Machine-learning estimates for possibly hypothetical materials (not calculations):

At the ML-r2SCAN with HSE06's shift level, amorphous phosphorus aluminum oxide (P0.76Al0.24O2.26) (remark: a learned potential made the glass; this method failed a lab check) shows an estimated Tauc gap of 7.53 eV.
At the ML-r2SCAN with HSE06's shift level, amorphous Se-Sn-In-Te (9 at.% Sn, 9 at.% In and 5 at.% Te, balance Se) (remark: a learned potential made the glass; this method failed a lab check) shows an estimated Tauc gap of 1.11 eV.